Note: every value here is a machine-learned estimate of the named method's result; none was calculated or measured. Some random noise has been added.

With the surrogate r²SCAN functional, the interfacial segregation energy for the Se-on-Si substitution located at the Si (110)/Ni3B (relaxed from COD 8102955) boundary (remark: an idealized interface) works out to -2.16 eV.
For the dopant segregation energy (best interface site relative to the semiconductor interior, negative if the interface is preferred) for Al substituting for Si at the interface that SiGe (110) forms with K (remark: an idealized interface), the surrogate r²SCAN value is about -0.9 eV.
For a system consisting of Na at an interstitial site at the interface of Si (100) with an overlayer of alpha-FeSi2 (remark: an idealized interface), the surrogate r²SCAN dopant segregation energy (best interface site relative to the semiconductor interior, negative if the interface is preferred) is -2.3 eV.
Checked the surrogate r²SCAN interface segregation energy (referenced to the dopant inside the semiconductor, negative if the best interface site attracts it) for one Ni atom in an interstitial position at the buried interface of ZrSi-covered Ge (100) (remark: an idealized interface) and got -2.16 eV.
The short answer is that the surrogate r²SCAN segregation energy (final minus initial energy as the dopant leaves the semiconductor interior for the best interface site) for the W interstitial at the interface between FeCo2Si and Si (110) (remark: an idealized interface) is about -2.9 eV.
Evaluating the dopant segregation energy for the Pt_i defect at the interface of YZn (relaxed from COD 1541248) on Si (110) (remark: an idealized interface) with surrogate r²SCAN gives about -2.52 eV.
For interstitial Mn at the interface of Ti0.8B0.2O1.63N0.18 on SiGe (100) (remark: an idealized interface; a learned potential made the glass), surrogate r²SCAN gives the interfacial segregation energy as -0.4 eV.
As for a single B interstitial at an interface site in the CoAl/Si (100) stack (remark: an idealized interface), the interface segregation energy (lowest-energy interface site minus semiconductor bulk site) with surrogate r²SCAN comes out at -3.5 eV.
Entry for substitutional As at an interface site in the Pt/Si (110) stack (remark: an idealized interface): surrogate r²SCAN segregation energy = -1.37 eV.
For the interface segregation energy (lowest-energy interface site minus semiconductor bulk site) of substitutional Ga at the boundary between Si (100) and a film of Sc (remark: an idealized interface), surrogate r²SCAN yields -1.23 eV.
The surrogate r²SCAN number for the interfacial segregation energy (energy at the preferred interface site, taking the semiconductor interior as zero) of B occupying one Si site where Hf5Si3 meets SiGe (110) (remark: an idealized interface) is about -1.1 eV.
The surrogate r²SCAN prediction for the interfacial segregation energy of one Se atom in place of a host Si atom where Fe3Si (D03) meets Si (111) (remark: an idealized interface) is -1.6 eV.
Our surrogate r²SCAN estimate of the segregation energy per atom (most stable interface position minus a position inside the semiconductor) for the TiPt3 (relaxed from COD 1539263)/Si (100) interface with B at an interstitial site (remark: an idealized interface) is about -2.59 eV.
